{"compound": "NaBa7La4Bi4O24", "space_group": "#215", "method": "ML-DFT (r2SCAN)", "shear modulus μ [GPa]": 52}
{"compound": "AgSn3B5Se15S8", "space_group": "#61", "system": "S vacancy", "method": "ML-hybrid DFT (HSE06)", "remark": "further charges may be stable", "(0/+) level relative to the valence band maximum [eV]": 0.22}